Task: estimate the ML-r2SCAN result for Pb8Zr7TcO23F (P1) (at 300 K).
Answer: isotopically pure lattice thermal conductivity 1.29 W/(m K)